Rough figures, taken from calculations and perturbed at random

| Crystal | Symmetry | Case | Method | +1/0 level relative to the VBM [eV] |
|---|---|---|---|---|
| beta-Ga2O3 | C2/m | Ge-on-Ga substitution as a nearest neighbour of a single N atom replacing O | approximate HSE06 | 2.01 |